Estimates from a network trained on simulations for possibly hypothetical materials (not calculations)

We ran ML-r²SCAN on O solute in Rh at 600 K and found that its ΔG<sub>seg</sub> at grain boundaries is -1.18 eV.